Machine-learning estimates, not calculations

compound, theory, remark, result
Sb (0001) (R-3m)/ZrSi2 (010) (Cmcm), surrogate r²SCAN+rVV10, -, work per unit area to separate the interface into two free surfaces 1.61 J/m^2
LiO (0001) (P63/mmc)/Rb2Te (111) (Fm-3m), surrogate r²SCAN+rVV10, -, work per unit area to separate the interface into two free surfaces 0.97 J/m^2
HfB2 (0001) (P6/mmm)/GaN (0001)B (P63mc), surrogate r²SCAN+rVV10, this method failed a lab check: work of separation, work per unit area to separate the interface into two free surfaces 4.73 J/m^2
V (110) (Im-3m)/Co2FeSi (110) (Fm-3m), surrogate r²SCAN+rVV10, -, work per unit area to separate the interface into two free surfaces 5.37 J/m^2
P6/mmm YSi2(10-11) on P43212 Cu2S(100), surrogate r²SCAN+rVV10, this method failed a lab check: work of separation, work per unit area to separate the interface into two free surfaces 1.22 J/m^2
Fm-3m TaC(100) on P63/mmc PdTe(10-11), surrogate r²SCAN+rVV10, -, work per unit area to separate the interface into two free surfaces 1.47 J/m^2
RuAl (110) in contact with Pd2Si (10−11), surrogate r²SCAN+rVV10, "this method has passed no lab check, and failed one on pairs that react", reversible work per unit area to separate the interface into two free surfaces 3.39 J/m^2
I41/a BaMoO4(001) on Fm-3m Rb2S(110), surrogate r²SCAN+rVV10, -, work per unit area to separate the interface into two free surfaces 0.42 J/m^2
Ti3Al (10-10) (P63/mmc)/Ga2O3 (100) (C2/m), surrogate r²SCAN+rVV10, this method failed a lab check: work of separation, work per unit area to separate the interface into two free surfaces 2.23 J/m^2
Pnnm RuSb2(010) on F-43m SiC(100), surrogate r²SCAN+rVV10, -, work per unit area to separate the interface into two free surfaces 2.86 J/m^2
NaErS2 (10-14) (R-3m)/NaLuS2 (10-14) (R-3m), surrogate r²SCAN+rVV10, -, work per unit area to separate the interface into two free surfaces 1.32 J/m^2
ZrH2 (101) (I4/mmm)/HfH2 (101) (I4/mmm), surrogate r²SCAN+rVV10, -, work per unit area to separate the interface into two free surfaces 2.99 J/m^2
Ru(0001) on PdSi(011) (MnP structure), surrogate r²SCAN+rVV10, "this method has passed no lab check, and failed one on pairs that react", reversible work per unit area to separate the interface into two free surfaces 3.87 J/m^2
TiB2 (0001) (P6/mmm)/Pb (111) (Fm-3m), surrogate r²SCAN+rVV10, -, work per unit area to separate the interface into two free surfaces 2.79 J/m^2
Pt (001) in contact with V2C (111), surrogate r²SCAN+rVV10, "this method has passed no lab check, and failed one on pairs that react", reversible work per unit area to separate the interface into two free surfaces 4.84 J/m^2
GeF2 (011) (P212121)/BeAl2O4 (010) (Pnma), surrogate r²SCAN+rVV10, -, work per unit area to separate the interface into two free surfaces 1.31 J/m^2
Au (110) (Fm-3m)/TaC (100) (Fm-3m), surrogate r²SCAN+rVV10, -, work per unit area to separate the interface into two free surfaces 1.83 J/m^2
Ir3Si (110) (I4/mcm)/Bi2Al4O9 (001) (Pbam), surrogate r²SCAN+rVV10, this method failed a lab check: work of separation, work per unit area to separate the interface into two free surfaces 1.42 J/m^2
Yb (111) (Fm-3m)/Zr5Al3C (10-10) (P63/mcm), surrogate r²SCAN+rVV10, -, work per unit area to separate the interface into two free surfaces 2.11 J/m^2
Im-3m Cs(100) on Fd-3m LuIr2(100), surrogate r²SCAN+rVV10, -, work per unit area to separate the interface into two free surfaces 1.33 J/m^2
MgRh2O4 (110) (Fd-3m)/MgH2 (100) (P42/mnm), surrogate r²SCAN+rVV10, -, work per unit area to separate the interface into two free surfaces 2.78 J/m^2
AlInN2 (110) (Pmc21) [wurtzite (10-10)]/RbNdSe2 (10-11) (R-3m), surrogate r²SCAN+rVV10, -, work per unit area to separate the interface into two free surfaces 0.74 J/m^2
Ru7B3 (11-20) (P63mc)/Li2AgSb (110) (F-43m), surrogate r²SCAN+rVV10, this method failed a lab check: work of separation, work per unit area to separate the interface into two free surfaces 2.68 J/m^2
TiSi2 (010) (Cmcm)/CaMoO4 (001) (I41/a), surrogate r²SCAN+rVV10, this method failed a lab check: work of separation, work per unit area to separate the interface into two free surfaces 1.84 J/m^2
MoSi2 (110) (I4/mmm)/LaNi2 (111) (Fd-3m), surrogate r²SCAN+rVV10, -, work per unit area to separate the interface into two free surfaces 2.75 J/m^2
GeAsSe (001) (Pnna)/BaSiF6 (10-10) (R-3m), surrogate r²SCAN+rVV10, -, work per unit area to separate the interface into two free surfaces 0.18 J/m^2
LaNi2 (100) (Fd-3m)/WP2 (010) (Cmc21), surrogate r²SCAN+rVV10, -, work per unit area to separate the interface into two free surfaces 2.94 J/m^2
Ti3AlC (100) (Pm-3m)/IrO2 (110) (P42/mnm), surrogate r²SCAN+rVV10, -, work per unit area to separate the interface into two free surfaces 4.84 J/m^2
In4Se3 (010) (Pnnm)/GaP (100) (F-43m), surrogate r²SCAN+rVV10, -, work per unit area to separate the interface into two free surfaces 0.63 J/m^2
Al (001) in contact with MgB-terminated MgB2 (10−14), surrogate r²SCAN+rVV10, "this method has passed no lab check, and failed one on pairs that react", reversible work per unit area to separate the interface into two free surfaces 1.97 J/m^2
Im-3m Nb(110) on F-43m BeSe(110), surrogate r²SCAN+rVV10, this method failed a lab check: work of separation, work per unit area to separate the interface into two free surfaces 1.77 J/m^2
P63mc InN(11-20) on R3c Ag3AsS3(11-20), surrogate r²SCAN+rVV10, -, work per unit area to separate the interface into two free surfaces 1.03 J/m^2